Values estimated by a neural network for known or invented materials.

compound & symmetry & method & incompressibility [GPa] \\
\hline
Mn$_3$Te$_4$ & C2/m & ML-r²SCAN & 44.8 \\
In$_6$AuBa & P4/mmm & ML-r²SCAN & 49.8 \\